Estimated by a model fitted to DFT

{"formula": "bulk 2H-WSe2", "case": "nearest-neighbor pair of a selenium vacancy and a beryllium atom occupying a tungsten site", "xc": "ML-HSE06", "remark": "shallow levels aren't counted", "transition level for 0/-1 relative to the VBM [eV]": 0.64}
{"formula": "monoclinic Ga2O3", "case": "F on O's site next to Ni on Ga's site", "xc": "ML-estimated HSE06", "remark": "shallow levels aren't counted", "+2/+1 level, VBM-referenced [eV]": 0.5}